Formula	Symmetry	Case	Theory	Remark	Result
P-31c Ti6O(10-10) on Pm-3m CoAl(110), fit 2	-	-	ML-r2SCAN+rVV10	-	Φ(Ti₆O) − Φ(CoAl) -1.67 eV
Ca-Cu-Be compound CaCu₂Be	#166	-	ML-DFT-r2SCAN	-	magnetization M 0.000 μ_B/atom
V-Ni-Ag compound V₂Ni₉Ag	#123	-	ML-DFT-r2SCAN	-	LSPR quality factor −ε′/ε″ (λ = 633 nm) 0.33
Zr-Ta-Ga compound Zr₃TaGa₈	#156	-	ML-DFT-r2SCAN	-	ρλ along the worst axis 27.2 ×10⁻¹⁶ Ω m²
Mo₃B₂ (molybdenum boride)	#127	-	ML-DFT-r2SCAN	-	volume per atom 11.3 Å³/atom
Cu₃ZrSe₄ (copper zirconium selenide)	#38	-	ML-DFT-r2SCAN	-	lowest of the three principal unscreened plasma energies 2.03 eV
Zn₃Hg₂Te₃S₁₁	#5	-	ML-r2SCAN shifted to the HSE06 gap	-	Δn(λ → ∞) 0.246
Pmn21 Cu2ZnSiS4(010) on I4/m Nb5Te4(110)	-	-	ML-r2SCAN+rVV10	-	minimum atom–atom distance between film and substrate 2.56 Å
La₃Y₂Al₉Ag₄Ge₆Ir₃	#2	-	ML-DFT-r2SCAN	-	ρλ along the worst axis 58 ×10⁻¹⁶ Ω m²
Al(111) on YPO4(100) (zircon structure)	-	-	ML-r2SCAN+rVV10	this method failed a lab check	interfacial work of adhesion (bounded above by 2γ of the metal) 0.60 J/m^2
amorphous Si₀.₂₃As₀.₄₅Te₀.₃₂	-	-	ML-r2SCAN+rVV10	a learned potential made the glass	average number of nearest neighbors per atom 2.9
Rb₂NaBiF₆ (rubidium sodium bismuth fluoride)	#38	-	ML-DFT-r2SCAN	-	hole DOS mass m_dh 8.7 m_0
Ga-Fe-Co-Cu compound Ga₉Fe₂Co₄Cu₉	#148	-	ML-DFT-r2SCAN	-	mean ε2 over 800–2500 nm (interband only, no Drude term) 42.9
Pb₃BiSn₂O₉ (lead bismuth tin oxide)	#164	-	ML-DFT-r2SCAN	-	bulk modulus of elasticity 138 GPa
K₂TiTeO₆	#146	-	ML-DFT-r2SCAN	-	electron effective mass in the ab plane 0.81 m_0
Zr-Au-Rh compound Zr₃Au₄Rh₄	#71	-	ML-DFT-r2SCAN	-	smallest principal plasma frequency 2.67 eV
Na₈SnAs₄ (sodium tin arsenide)	#227	at a temperature of 300 K	ML-DFT-r2SCAN	-	C_v-weighted anharmonic phonon linewidth as % of frequency 3.82
TaNb2Se6	C2/m	-	ML-r2SCAN+rVV10	-	magnetization M 0.001 μ_B/atom
BaCdScH7	P2	-	ML-DFT-r2SCAN	-	m_e*[001] 1.18 m_0
As₂Te₃(001) deposited on Ge(111)	-	-	ML-r2SCAN+rVV10	-	dipole potential step across the interface -0.34 eV
Sn₂AsP	#122	As_Sn center	ML-r2SCAN+rVV10 with HSE06 band edges	further charges may be stable	(+1/0) donor level below the conduction band 0.09 eV
ZnIn₂GeN₄	#111	-	ML-DFT-r2SCAN	-	cohesion energy 3.78 eV per atom
HgCN₂	#14	-	ML-r2SCAN + SOC	-	valence-band spin-splitting strength α_v 0.0000 eV Å
Ag₂ZnSiTe₃Se	#8	-	ML-DFT-HSE06	-	predicted direct band gap with SOC 0.94 eV